Estimates, from a fitted model

Columns: ML-estimated volume per atom [Å³]; ML-estimated melting point [K]; ML-estimated Debye temperature θ_D [K]; ML-estimated thermal conductivity [W/(m K)]
NiY2Se4 is 22.9 1554 240 1.54
YCd2MoO6 is 13.07 1629 395 2.24
ZnFe3Si2HO9 is 10.73 1381 504 2.59
triclinic AlAgI4O12 (P-1, No. 2) is 14.75 736 253 1.05
orthorhombic Sr4NbBiO8 (Cmmm, No. 65) is 15.54 1893 369 1.11
K5Rb2B7O14 is 14.59 1153 324 1.85
Ca13B6H8N12 is 13.71 1366 459 5.2
KGd3F10 is 13.94 1368 337 2.29
cubic Si16P5Se10 (F-43m, No. 216) is 22.6 1192 307 7.3
Cd3Si2GeP6 is 21.4 1247 352 8.0
Rb2Mo4O13 is 15.94 920 250 1.87
PtC2H5Cl is 11.32 408 212 2.12